All values below are estimates from a machine-learned model of what the named method would give, not calculations or measurements. Some random noise has been added.

When substitutional antimony on the silicon site next to substitutional copper on the silicon site in zinc-blende GeSi (ordered alloy structure) is treated with ML-HSE06, the binding energy (positive if they attract) (between neutral defects) is 1.4 eV.
As for the Ru_Ge-Re_Ge complex in zinc-blende SiGe (F-43m, no. 216, alloy in an ordered configuration), the pair binding energy for neutral pair from neutral constituents (energy cost of separating the pair) with ML-HSE06 comes out at 0.2 eV.
We consider diamond cubic Si containing one Ti atom in an interstitial position attached to a single As4V defect, for which the ML-HSE06 incremental binding energy (separate cluster and interstitial minus the combined complex, all neutral) is 1.3 eV.
With ML-HSE06, the incremental interstitial binding energy for an extra Au atom between lattice sites attached to a complex of one vacancy and three N on adjoining lattice sites in Si (remark: all defects neutral) is about 3.2 eV.
Here the trap binding energy (last interstitial only, all species neutral, positive if trapped) for an extra F atom between lattice sites held at a vacancy whose nearest neighbours include four Si in diamond-cubic Ge (Fd-3m) is given by ML-HSE06 as 1.7 eV.
If ML-HSE06 is used for Ru on Ge's site next to interstitial Li in diamond-cubic Ge (Fd-3m), the resulting binding energy for neutral defects (energy released on pairing) is 1.1 eV.
The table lists the ML-HSE06 binding energy (positive if they attract) (between neutral defects) for the Br_Si-Li_i complex in Si as about 0.78 eV.
When a La_Si-Hf_i pair in diamond cubic Si (Fd-3m, No. 227) is treated with ML-HSE06, the complex binding energy (positive = bound) for neutral defects is about 2.3 eV.
As for the complex formed when interstitial O joins a vacant site bordered by three S in substitutional positions in germanium (Ge) (remark: all defects neutral), the interstitial trapping energy with ML-HSE06 comes out at 0.75 eV.
The pairing energy for neutral defects (isolated defects minus complex) for Co on Si's site next to Sr on Si's site in diamond cubic Si (Fd-3m), according to ML-HSE06, is 1.6 eV.
